Estimated by a model fitted to DFT

We ran ML-estimated r2SCAN+rVV10 on the Al2O3 (0001) (corundum type)–CuPd (110) interface (remark: this method failed a lab check: a work of adhesion's change between two substrates) and found that its work of separation is 1.39 J m-2.